Estimates, from a fitted model

# ML-estimated bulk modulus [GPa]; ML-estimated atomic volume Ω [Å³]
Sc3Ge2 = 90 20.0
HgInAl4O8 = 160 11.54
CuCeGe2 = 90 19.47
Pt7Rh (#225) = 270 14.89
BiO4F = 29 14.57
PbSe0.97S0.03 = 52 28.6
CoMnO4 = 110 10.23
KN = 21 21.9
Co71Si29 = 220 10.89
SAuF = 29 18.79
WCl6O24 = 13 14.38
Mo2Pr2N3 = 170 14.96
AuIrFeZr = 190 15.82
Y0.5Lu0.5B4 (#127) = 180 10.02
LaY2Fe2 = 51 24.2
Rh2Ca3O6 = 150 11.87